Within ML-r2SCAN+rVV10 with HSE06 band edges, 1L-ZrS2 supported on VS2 (remark: this method failed a lab check) is found to have a Schottky barrier height for electrons of 0.59 eV.

Within ML-r2SCAN+rVV10, non-crystalline HfO2-doped CaO (22 mol% HfO2) (remark: a learned potential made the glass) is found to have a modulus of elasticity in tension of 81 GPa.

Within ML-r²SCAN, GaH7RbSm (100) (I4/mmm) (remark: 4f levels left out) is found to have a VBM depth below vacuum of 5.23 eV.

Within ML-r2SCAN with HSE06's shift, non-crystalline TiO2-HfO2-Ga2O3 (39 mol% HfO2 and 2.6 mol% Ga2O3, balance TiO2) (remark: a learned potential made the glass; this method failed a lab check) is found to have an estimated band gap energy by the Tauc method of 4.15 eV.

Ba2CuZn2As3 (P63/mmc) was studied in ML-r²SCAN (remark: without LO-TO splitting), where its highest Γ-point phonon frequency equals 206 cm^-1.

amorphous Zn66Sb18W16 oxide was studied in ML-r2SCAN+rVV10 (remark: a learned potential made the glass), where its density equals 6.14 g/cc.

Within ML-r²SCAN, the (10-12) surface of YAuAl (P63/mmc) is found to have an E_surf of 1.16 J/m^2.

Within ML-r2SCAN+rVV10 with HSE06 band edges, Pt3Sn(111) on TiO2(100) (rutile structure) is found to have a Schottky barrier height for electrons of 0.38 eV.

non-crystalline SnO2-Ga2O3-Al2O3 (22.3 mol% Ga2O3 and 5.1 mol% Al2O3, balance SnO2) was studied in ML-r2SCAN+rVV10 (remark: a learned potential made the glass), where its density equals 6.03 g/cc.

Within ML-r2SCAN with hybrid band edges, amorphous Si0.6Ca0.4O1.6 deposited on Si (remark: a learned potential made the glass; this method failed a lab check) is found to have a conduction band offset (CBO, Si0.6Ca0.4O1.6 relative to Si) of 2.28 eV.

a stack with a mixed oxide of cesium (50%) and yttrium (50%) between amorphous SiO2 and amorphous HfO2 was studied in ML-r²SCAN (remark: a learned potential made the glass; this method failed a lab check; the HfO2 is largely crystalline), where its ΔV_th equals -1.211 V.

a Cr(110) coating on ZnF2(110) (rutile structure) was studied in ML-r2SCAN+rVV10 with HSE06 band edges, where its Schottky barrier height for electrons equals 1.46 eV.